Estimates, from a fitted model

For each compound: ML-estimated heat of formation [eV per atom]; ML-estimated polycrystalline bulk modulus [GPa]; ML-estimated elastic modulus [GPa]
Pr2Y = -0.07, 33.6, 43.0
IF = -0.87, 11.7, 18.9
Ba6Zr4Al3H3O20 = -3.26, 113, 160
ScI3 = -1.40, 13.9, 23.5
Mg2Re = 0.05, 88, 117
Ho5Mg24 = -0.05, 42.3, 55
Fe2Sn2Te7 (space group Fd-3m) = -0.21, 32.2, 41.4
K3PO4 = -2.52, 38.9, 42.4
KNbO2F2 = -3.05, 53, 78
LuGa2 = -0.63, 82, 130
Ce2HfCd3 = -0.30, 60, 71
CsEu2FeH7 = -0.51, 28.0, 46.6
W0.97Mo0.03B2 = -0.34, 344, 513
TiAs2O5 = -2.04, 28.1, 54
K4H2W2O9 = -2.07, 28.2, 34.8
Cd2Ge = 0.01, 59, 66
LiBSe2 = -0.70, 52, 58
Ce2TaGa = -0.35, 60, 64
FeNi2F7 = -2.36, 89, 110
ScF2 = -3.69, 87, 106
Ti1.49As0.51O3 = -2.83, 143, 175
Cr0.95Gd0.05N0.86 = -0.70, 255, 388
P2N2 = -0.02, 59, 138
H2CO3 = -1.22, 11.3, 21.2
Si0.3Zr0.7Te2 = -0.78, 28.0, 43.5
V2Sb2P3RuO17 = -2.12, 45.9, 92
Zr2Sb = -0.81, 104, 111
CeC = -0.47, 88, 103
Ir0.95Ni0.05B = -0.24, 300, 258
Fe2Ge2O7 = -1.80, 122, 149
SrSnF6 = -3.28, 23.4, 38.8
GdIO = -2.96, 38.1, 57